Estimates only: a machine-learned model predicted what each named method would give, and no value below is a calculation or measurement. Some random noise has been added.

Applied to H on Si's site next to Y on Si's site in zinc-blende SiGe (F-43m, an ordered alloy), ML-HSE gives the association energy for neutral defects (positive if bound) as 2.59 eV.
Note that the ML-HSE binding energy of the added interstitial for the Cu_i defect attached to the In3V cluster in Si (remark: all defects neutral) is 1.63 eV.
Question: For the Pt interstitial trapped by a single BV defect in diamond-cubic Ge, what is the capture energy (drop in energy on adding one neutral interstitial to the neutral cluster) in ML-HSE? Answer: 4.31 eV.
The table lists the ML-HSE complex binding energy for neutral pair from neutral constituents (energy cost of separating the pair) for the complex formed by a substitutional Co atom and S at an interstitial site in silicon as 1.0 eV.
ML-HSE puts the binding energy for neutral pair from neutral constituents (positive if bound) for interstitial Nb next to interstitial W in diamond-cubic Ge (Fd-3m) at about 1.8 eV.
We consider an Oᵢ-Auᵢ pair in zinc-blende Si₀.₅Ge₀.₅ (F4̄3m, modeled as an ordered alloy), for which the ML-HSE complex binding energy (neutral defects, isolated defects minus complex) is 0.71 eV.
If you need the full dissociation energy (cost of separating the cluster into a vacancy and individual dopants, all neutral) for a vacancy decorated with one P and two In on adjacent substitutional sites in α-Ge, ML-HSE gives 3.5 eV.
In this work, the E_bind (neutral pair from neutral constituents, positive = bound) for Zn_Si–Fe_i in diamond cubic Si at the ML-HSE level is 1.7 eV.
As for the Sb2AlV cluster in diamond-cubic Ge, the total binding energy (fully separated minus clustered, neutral charge states throughout) with ML-HSE comes out at about 3.9 eV.
At the ML-HSE level, the total association energy (energy released when the vacancy and all dopants come together, all species neutral) for the vacancy-centred B2SnV cluster in diamond-cubic germanium is 0.79 eV.
As for In on Si's site next to interstitial Cu in diamond cubic Si (Fd-3m), the association energy (neutral defects, positive if bound) with ML-HSE comes out at 1.6 eV.
Property: total binding energy (energy released on assembling the neutral cluster from isolated neutral defects); system: a single P2B2V defect in Ge; ML-HSE value: 3.07 eV.
